Calculated results with some random noise added

* LaAlO3 (R-3c), Hf_i with charge +4, rhombohedral: approximate r2SCAN (remark: In r2SCAN a form with the displaced host atom further from the guest, or the host further rearranged, lies up to 0.5 eV below the lowest compact form) energy barrier for diffusion (excluding formation) (in all three dimensions) 2.7 eV
* LiTaO3, Si(i) in charge state +2, rhombohedral: approximate r2SCAN migration barrier (in all three dimensions) 2.63 eV
* Ga2O3, -2 state of Ti_Ga with a neighbouring V_Ga, β-phase: approximate r2SCAN rate-limiting migration barrier (along [0 1 0]) 1.99 eV
* ZnS, Ta_int [+4], zinc-blende, unpaired electrons: 1: approximate HSE06 (remark: In r2SCAN a form with the displaced host atom further from the guest, or the host further rearranged, lies up to 0.2 eV below the lowest compact form) migration energy (in all three dimensions) 1.26 eV